Estimated by a model fitted to DFT

1. Os (0001) on a TaB (111) substrate: surrogate r2SCAN+rVV10 (remark: this method has passed no lab check, and failed one on pairs that react) work of separation 5.45 J/m²